| Formula | Functional | Remark | ε(0) |
|---|---|---|---|
| amorphous As37Sb22Se41 | ML-r2SCAN | a learned potential made the glass | 19.2 |